Within an ML model of a learned potential, germanium-silicon-antimony-selenium glass (20 at.% Ge, 7 at.% Si, 8 at.% Sb and 65 at.% Se) is found to have a ρ of 4.03 g/cm³.